Surrogate-model predictions

| Formula | Method | Remark | Work of separation [J/m²] |
|---|---|---|---|
| tetragonal CaO2 (001) covered by hexagonal AuSn (10-11) | estimated r²SCAN+rVV10 | this method failed a lab check: work of separation | 1.23 |
| Pm-3m Ti3InN(100) on Fm-3m HoTe(100) | estimated r²SCAN+rVV10 | - | 2.19 |
| orthorhombic LiB3O5 (100) covered by cubic PdCu3 (110) | estimated r²SCAN+rVV10 | this method failed a lab check: work of separation | 0.8 |
| chalcopyrite AgGaTe2 (103) covered by A15 Cr3Si (111) | estimated r²SCAN+rVV10 | this method failed a lab check: work of separation | 2.5 |
| B2 YbIn (111) covered by hexagonal Ta2GaC (0001) | estimated r²SCAN+rVV10 | - | 3.09 |
| Hf(0001) on C-ended Ti3AlC(111) (antiperovskite structure) | estimated r²SCAN+rVV10 | this method has passed no lab check, and failed one on pairs that react | 4.7 |
| wurtzite-stannite Cu2HgSiSe4 (010) covered by hexagonal Li3As (10-10) | estimated r²SCAN+rVV10 | - | 0.48 |
| P6/mmm YbSi2(11-20) on P63/mmc Hf2S(0001) | estimated r²SCAN+rVV10 | - | 2.85 |
| P4/mmm TiAl(001) on P63mc MoN(10-11) | estimated r²SCAN+rVV10 | - | 5.04 |
| Pm-3m ScPd3(111) on Fddd TiSi2(010) | estimated r²SCAN+rVV10 | - | 3.32 |
| monoclinic Ni5Ge3 (100) covered by tetragonal Hf2Si (001) | estimated r²SCAN+rVV10 | - | 4.94 |
| Ru(0001) on PtSi(011) (MnP structure) | estimated r²SCAN+rVV10 | this method has passed no lab check, and failed one on pairs that react | 3.82 |